Estimated by a model fitted to DFT

We ran ML-predicted r2SCAN+rVV10 on a cubic CeO2(111)/tetragonal CaMoO4(112) stack and found that its work of separation is 1.37 J/m².
When Pnma Ru4Si3(001) on I41/a CaZnF4(101) is calculated with ML-predicted r2SCAN+rVV10 (remark: this method failed a lab check: work of separation), the work of separation is 1.3 J/m².
We ran ML-predicted r2SCAN+rVV10 on a cubic Co2MnSi(110)/tetragonal Sr2ZnN2(001) stack (remark: this method failed a lab check: work of separation) and found that its work of separation is 1.06 J/m².
We ran ML-predicted r2SCAN+rVV10 on a β-Ta2N(0001)/L12 NbRh3(111) stack and found that its work of separation is 5.74 J/m².
We ran ML-predicted r2SCAN+rVV10 on a hexagonal Hf(10-11)/chalcopyrite AgGaTe2(110) stack (remark: this method failed a lab check: work of separation) and found that its work of separation is 2.3 J/m².
When a cubic ZrRu(100)/C11b TaNi2(001) stack is calculated with ML-predicted r2SCAN+rVV10, the work of separation is 5.58 J/m².
We ran ML-predicted r2SCAN+rVV10 on a C49 ZrSi2(001)/cubic Fe(110) stack and found that its work of separation is 3.78 J/m².
We ran ML-predicted r2SCAN+rVV10 on I4/mmm Ca2ZnN2(110) on Pnma BiCuS2(001) and found that its work of separation is 0.8 J/m².
We ran ML-predicted r2SCAN+rVV10 on P63/mmc Tm(0001) on P6/mmm YGa2(10-11) and found that its work of separation is 2.5 J/m².
When CuPd(110) on HfSiO4(101) (zircon structure) is calculated with ML-predicted r2SCAN+rVV10 (remark: this method failed a lab check: a work of adhesion's change between two substrates), the work of separation is 1.31 J/m².
We ran ML-predicted r2SCAN+rVV10 on C2/m Hf2Te(100) on P63mc AlN(11-20) (remark: this method failed a lab check: work of separation) and found that its work of separation is 1.35 J/m².
We ran ML-predicted r2SCAN+rVV10 on a cubic RuGe(100)/tetragonal Y2Ge2O7(001) stack and found that its work of separation is 1.08 J/m².